Surrogate-model predictions

| crystal | functional | remark | work of separation [J/m²] |
|---|---|---|---|
| BaF2(110) (fluorite type)–Ru(0001) interface | ML-predicted r²SCAN+rVV10 | this method failed a lab check: a work of adhesion's change between two substrates | 0.5 |
| Pm-3m YMg(110)/I4/mmm Gd2BiO2(103) interface | ML-predicted r²SCAN+rVV10 | - | 1.98 |
| Pm-3m FeCo(110)/R-3m Pt2Te3(0001) interface | ML-predicted r²SCAN+rVV10 | - | 1.66 |
| P4_2/mnm IrO2(110)/Fd-3m LaNi2(100) interface | ML-predicted r²SCAN+rVV10 | - | 3.84 |
| Pnma Ni3B(010) on P-3c1 Mg4Nb2O9(0001) | ML-predicted r²SCAN+rVV10 | this method failed a lab check: work of separation | 2.05 |
| Im-3m V(110)/P-62m SrP(10-10) interface | ML-predicted r²SCAN+rVV10 | this method failed a lab check: work of separation | 2.58 |
| I4/mcm CuAl2(211)/Fm-3m Au(111) interface | ML-predicted r²SCAN+rVV10 | - | 2.54 |
| Fd-3m ScNi2(111)/F-43m GaSb(111)B interface | ML-predicted r²SCAN+rVV10 | this method failed a lab check: work of separation | 2.68 |
| P4/mmm PdHg(110)/R-3c Al2O3(01-12) interface | ML-predicted r²SCAN+rVV10 | this method failed a lab check: work of separation | 0.67 |
| Fm-3m Cu(110)/P4/nmm BaHI(001) interface | ML-predicted r²SCAN+rVV10 | this method failed a lab check: work of separation | 0.5 |
| Im-3m Li(100)/Fm-3m YPo(100) interface | ML-predicted r²SCAN+rVV10 | - | 0.57 |
| P-6m2 WN(10-12)/Fm-3m ThP(100) interface | ML-predicted r²SCAN+rVV10 | - | 3.25 |